According to ML-r²SCAN+rVV10, the Pm$\bar{3}$m RbGeI$_{3}$(110)/P$\bar{4}$3m Cu$_{3}$TaS$_{4}$(100) interface (remark: this method failed a lab check) has a work of separation of 0.46 J/m².